Properties predicted by machine learning for materials that may not exist:

Formula	Symmetry	Case	Method	Remark	Transition level above valence band (0/-1) [eV]
Ag3NbTe2S2	Cmm2	S vacancy	ML-DD-RSH-CAM	further charges may be stable	2.01
Er3CuSnS7	P6_3, #173	aluminum substituting for tin (Al_Sn)	ML-r²SCAN with HSE06 band edges	further charges may be stable; 4f levels left out	0.35
Ba2HfO4	I4/mmm, #139	nitrogen substituting for oxygen (N_O)	ML-r²SCAN with HSE06 band edges	further charges may be stable	1.96
barium magnesium niobium oxide	I4_1/a, #88	missing niobium atom (v_Nb)	ML-DD-RSH-CAM	further charges may be stable	2.58
Au3NbTe4	P-43m, #215	hafnium substituting for niobium (Hf_Nb)	ML-HSE06	further charges may be stable	0.04
Ag2InGaS4	I-4	C on S's site	ML-r²SCAN with HSE06 band edges	further charges may be stable	1.05
gallia	C2/m, #12	carbon substituting for oxygen (C_O)	ML-DD-RSH-CAM	further charges may be stable	4.80
magnesium monosulfide	Fm-3m, #225	fluorine substituting for sulfur (F_S)	ML-DD-RSH-CAM	further charges may be stable	4.19
kesterite Ag2ZnSiSe4	-	phosphorus substituting for silicon (P_Si)	ML-r²SCAN with HSE06 band edges	further charges may be stable	1.68
MgZnSn2As4	I-4, #82	antimony substituting for tin (Sb_Sn)	ML-HSE06	further charges may be stable	1.29
MgIn2GeAs4	I-42m, #121	boron substituting for germanium (B_Ge)	ML-HSE06	further charges may be stable	0.01
Zn5SeS4	I-4, #82	missing sulfur atom (v_S)	ML-HSE06	further charges may be stable	2.77
strontium difluoride	Fm-3m, #225	missing fluorine atom (v_F)	ML-DD-RSH-CAM	further charges may be stable	9.34
ZnAu2O4	I4_1/a, #88	sulfur substituting for oxygen (S_O)	ML-r²SCAN with HSE06 band edges	further charges may be stable	2.72
CaAl2As2	R-3m, #166	missing aluminum atom (v_Al)	ML-r²SCAN with HSE06 band edges	further charges may be stable	0.00
BaSnP2	C2/c	P vacancy	ML-r²SCAN with HSE06 band edges	further charges may be stable	1.00